crystal; functional; interface energy [J/m²]
Y2In/GaP (001); ML-r2SCAN; -1.51
CuAl2/AlGaSb2 (110); ML-r2SCAN; 0.91
ScPt3/InAlAs2 (110); ML-r2SCAN; 0.52
Zr2Co/3C-SiC (001); ML-r2SCAN; 1.27
La2Ni3 on Ge(111); ML-r2SCAN; -1.58
Ta2Ni/GaN (10-10); ML-r2SCAN; 1.17
VPd2/ZnO (10-10); ML-r2SCAN; 0.82
YSb/InP (001); ML-r2SCAN; -0.09
Zr2Cu/β-Ga2O3 (100); ML-r2SCAN; -3.87
NbPt2 on CdTe(110); ML-r2SCAN; 1.20
Zr2Rh/CdTe (001); ML-r2SCAN; 0.06
TiSi/CdSe (000-1); ML-r2SCAN; 0.23